Estimates, from a fitted model

# ML-estimated polycrystalline bulk modulus [GPa]; ML-estimated average volume per atom [Å^3]
Ho₀.₉Tb₀.₁N is 179, 14.47
Ca₂Ba₂P₂O is 53, 25.8
AsP₃O₉ is 31.2, 12.77
Cl₁₈Fe₂Mg₃Zr₂ is 20.3, 24.1
Ni₂W₃C₀.₄₁N₀.₅₉ is 368, 12.14
Al₅NiCe is 94, 18.02
GaMn₂C is 146, 11.54
RhY₆GeC₄ is 113, 18.18
PtCdDy is 101, 21.2
Co4Sb2O9 is 169, 10.99
NaSi₁₂Ru₄ is 160, 14.62
double perovskite NbErBa₂O₆ is 149, 14.89
TaP0.3Se0.7 is 113, 18.59
Mn₆Sr₃BaRb₆F₂₆ is 53, 16.38
K₁.₁₅Rb₀.₈₅MgC₂O₆ is 49.3, 13.00
HgPt3 is 213, 15.89